Ta₂NiAs in P2₁ by ML-r2SCAN+rVV10 => stiffness coefficient c12 166 GPa
TaV₂Ga₂ in P4/mbm by ML-r2SCAN meta-GGA => volume per atom 15 Å³/atom
MgRu in Pm3̄m by ML-r2SCAN meta-GGA => gravimetric heat capacity at constant volume (298 K) 0.37 J/g·K
SrZnO₂ in Imm2 by ML-r2SCAN meta-GGA => vib. free energy (1000 K) -297 meV per atom
Mg3Ni2Si3 in Cmcm by ML-r2SCAN meta-GGA => spectral reflectance R(λ) at 550 nm 50 %
Pd₉Sb₂Sn in P4/mmm by ML-r2SCAN meta-GGA => ε_2 at 633 nm 35
Zn₂CaF₆ in R3 by ML-r2SCAN+U and HSE06 => stiffness coefficient c12 54 GPa
La₃ZrSc₃Cr₉As₉Pt₄ in P1̄ by ML-r2SCAN+rVV10 => density ρ 8.2 g/cm3
NaGaSeSO₈ in P1̄ by ML-r2SCAN meta-GGA => density of states effective mass for electrons 0.7 m0
Ca₆Bi₄O in P4/mnc by ML-r2SCAN+rVV10 => Θ_D 212 K
LiScPdCl6 in P-31c by ML-r2SCAN+U shifted to the HSE06 gap => real part of the refractive index at 589 nm with the electric field perpendicular to c 2.0
Te₂O₃Cl₂ in P1̄, at 300 K by ML-r2SCAN+rVV10 => lattice thermal conductivity κ_L for 100 nm grains 1.6 W m⁻¹ K⁻¹
Nd6MnTe2 in P-62m by ML-r2SCAN+rVV10 (remark: 4f moments left out) => transport spin polarization P_t 10 %
Y₃NBr₂ in Im3̄m by ML-r2SCAN meta-GGA => minimum unscreened ħω_p over polarizations 2.0 eV
Ga₃PtFe₃Si₂ in P6̄2m by ML-r2SCAN meta-GGA => stiffness coefficient c12 107 GPa
Pd2CrS4 in Imma by ML-r2SCAN meta-GGA => net magnetization 0.19 T